Estimates, from a fitted model

Hi all, just a reminder that the ML-estimated band gap of Zn$_{1.5}$Cd$_{0.5}$MoSeO$_{7}$ is 4.16 eV.

Hi all, just a reminder that the ML-estimated band gap of LiSi$_{1.94}$Ge$_{0.06}$N$_{3}$ is 6.12 eV.

Hi all, just a reminder that the ML-estimated mean atomic volume of AlH$_{3}$O$_{8}$V$_{2}$ is 10.40 Å³.

Hi all, just a reminder that the ML-estimated mean atomic volume of Ga$_{2}$Au$_{4}$Ca is 18.39 Å³.

Hi all, just a reminder that the ML-estimated band gap of LiGa0.8Al0.2Te2 is 2.10 eV.

Hi all, just a reminder that the ML-estimated band gap of Ag$_{3}$LiTiO$_{4}$ is 3.26 eV.

Hi all, just a reminder that the ML-estimated modulus of compression of VLi$_{3}$B$_{6}$O$_{13}$ is 35.8 GPa.

Hi all, just a reminder that the ML-estimated melting temperature of Al$_{2}$CaGe$_{2}$O$_{8}$ (P-1, no. 2) is 1748 K.

Hi all, just a reminder that the ML-estimated Debye temperature of SiNi$_{5}$Au is 375 K.

Hi all, just a reminder that the ML-estimated room-temperature thermal conductivity of La3CrPtSe4 is 0.65 W/(m K).

Hi all, just a reminder that the ML-estimated melting temperature of TiNi2 is 1853 K.

Hi all, just a reminder that the ML-estimated rigidity modulus of Ca0.95Sr0.05O is 95 GPa.